ML estimates for known or invented materials:

(10-11)-oriented Re₂MoO₆ surface (#162) / ML-r2SCAN meta-GGA / surface formation energy: 1.67 J/m^2
(112)-oriented ordered Sr₀.₂Ca₀.₈Ag surface (#123) / ML-r2SCAN meta-GGA / surface formation energy: 0.66 J/m^2